About these data: all values are estimated by a machine-learned model of the named method and are neither calculated nor measured. Some random noise has been added.

The ML-predicted HSE06 data give the binding energy (cost of moving the two defects far apart, all species neutral) for the first-neighbour pair formed by the H_i defect and the O_As substitutional defect in zinc-blende AlAs as 1.8 eV.
Q: What is the ML-predicted HSE06 binding energy (energy released when two neutral defects form a neutral pair) for germanium containing interstitial Zn and the As-on-Ge substitution as nearest neighbours? A: 0.4 eV.
Modelling Pd(111) bonded to rutile-type OsO2(110) with B at a coverage of 0.20 ML in between (remark: not checked against measurements) with ML-predicted r2SCAN, one finds that the relaxed work of separation (cost per unit area of detaching the film, with the impurity on the more favourable face) is 1.7 J/m².
For reference, the ML-predicted r2SCAN+rVV10 relaxed separation energy per unit area for a layer of Mo(110) on a substrate of ZrC(110) (rock salt structure) with a sheet density of 8.0e14 N atoms per cm² sandwiched between them (remark: this method has passed no lab check, and failed one on pairs that react) is 4.15 J/m2.
Property: segregation energy (dopant energy at the best interface site minus that inside the semiconductor); system: the NiSb/SiGe(001) heterointerface hosting interstitial H (remark: an idealized interface); ML-predicted r2SCAN value: -1.9 eV.
For the first-neighbour pair formed by Al on the Si sublattice and one Cu atom in place of a host Si atom in SiC (F-43m), the ML-predicted HSE06 binding energy (energy released when two neutral defects form a neutral pair) is 0.6 eV.
